Estimates, from a fitted model

Columns: ML-estimated enthalpy of formation from the elements [eV atom⁻¹]; ML-estimated highest zone-centre phonon frequency [wavenumbers]
KLi₆O₆Sb (R3̄m): -2.08, 699
CuTeS: -0.15, 311
Ta0.1W0.9B: -0.42, 680
Sn₁₂OsSe₁₁S₃: -0.44, 257
Zn₁₁Pd₂: -0.29, 241
OsRh₃: 0.01, 235
Li₂Ti₃Cl₈ (R3m): -1.88, 391
Mn₄C₃: -0.10, 749
NaLuGe₂O₆: -2.53, 898
Al3Br17Rb4Zn2: -1.60, 393
Zn12Co7: -0.12, 279
Pt₂N₆: 0.63, 1703
AgH₂BrO: -0.75, 2180
Li2PbF4: -2.76, 479
Al4Ni3: -0.59, 375
Mn₂SiRh (F4̄3m): -0.47, 315
Sr₁₇As₃C₂N₁₁: -0.85, 1250
Li3WN3: -0.76, 946
Sr₂Fe₁₃: 0.06, 315
Ni₃LaFe₂S₉: -0.81, 392
Cs₃FeCl₆: -1.87, 296
HgN₆ (Pnma): 0.76, 2197
TiCdTe3: -0.64, 245
TiMn2Sn: -0.30, 260
HoBrO: -3.29, 517
Re₃Co₂O₈: -1.52, 749
AgAsC: 0.67, 1281
Sc0.9Bi0.1CoO2.982: -2.49, 691
LiS2AsO9: -1.60, 1315
Co₂AgC: 0.24, 720
BrGdSe: -2.13, 214
Al4Co2O9: -2.79, 783